Rough figures, taken from calculations and perturbed at random

According to approximate DFT-HSE06, N on O's site next to interstitial H in monoclinic HfO2 (space group P21/c) has an association energy ((N_{O}-H_{i})^{••} from N_{O}^{•} + H_{i}^{•}, energy cost of separating the pair) of 0.77 eV. According to approximate DFT-HSE06, a phosphorus dopant on a silicon site complexed with a phosphorus dopant on a silicon site (P_{Si}–P_{Si}) in zinc blende silicon carbide has an association energy ((P_{Si}-P_{Si})^{••} from P_{Si}^{•} + P_{Si}^{•}, energy cost of separating the pair) of -0.12 eV.